Approximate values: calculated results with some random noise added.

For the metastable (1+/2+) charge transition level below the CBM of Mg on Zn's site next to S on O's site in wurtzite ZnO (P63mc), approximate HSE06 yields about 2.67 eV.
Estimated binding energy of the complex (isolated defects minus complex) for (Ga_Sn–H_i)[0] from Ga_Sn[1-] + H_i[1+] for Ga on Sn's site next to interstitial H in alpha-SnO (P4/nmm) (approximate HSE06): 2.17 eV.
In this work, the highest saddle-point energy for solute jumps for vacancy-assisted diffusion of substitutional yttrium on germanium sites in rutile GeO2 (q = -5) (remark: The guest and the vacancy have formal charges of one sign, so they may repel, and be kept together only by the definition) at the approximate r2SCAN level is about 2.24 eV.
For a system consisting of Sn replacing Ge or Si at the interface between Ge and the Si(110) substrate (1.59×10¹⁴ atoms/cm²), the approximate r2SCAN solute energy relative to the main interface site (Si site, third atomic layer on the Si side) is 0.01 eV.
